# Approximate values from a learned model for known or invented materials (not simulated directly)

With ML-r²SCAN, we obtain for monoclinic ScSeO₄ [Pc] an electron effective mass m* of 2.8 m₀.
With ML-r2SCAN+rVV10, we obtain for orthorhombic C₉H₁₉AlN₂ [Pmmn] an electron effective mass m* of 2.48 m₀.
With ML-r2SCAN+rVV10, we obtain for monoclinic ordered Bi₂Te₂.₅S₀.₅ [C2/m] an electron effective mass m* of 0.195 m₀.
With ML-r2SCAN+rVV10, we obtain for Mg4ON2 [Fd-3m] an electron effective mass m* of 0.253 m₀.
Calculations on monoclinic Cu₂Cd₃LaO₇ [P2₁/c] with ML-r2SCAN+U yield an electron effective mass m* of 1.52 m₀.
Calculations on C13H12BrN3O3S [P-1] with ML-r2SCAN+rVV10 yield an electron effective mass m* of 8.5 m₀.
Calculations on K5Hf2Tl2SbBr10Cl8 [I4mm] with ML-r2SCAN+rVV10 yield an electron effective mass m* of 2.28 m₀.
Calculations on orthorhombic TlRbSbF₅ [Cmcm] with ML-r²SCAN yield an electron effective mass m* of 0.98 m₀.
Calculations on rhombohedral Ca₃ZnO₇ [R-3] with ML-r2SCAN+U yield an electron effective mass m* of 1.53 m₀.
With ML-r2SCAN+rVV10, we obtain for monoclinic C₃H₃F₃Sc₄ [P2₁/c] an electron effective mass m* of 2.9 m₀.
Calculations on K2MoF7 [C2/c] with ML-r2SCAN+U yield an electron effective mass m* of 22.8 m₀.
Calculations on monoclinic RbKGe₂N₂O₂ [P2₁/m] with ML-r²SCAN yield an electron effective mass m* of 0.37 m₀.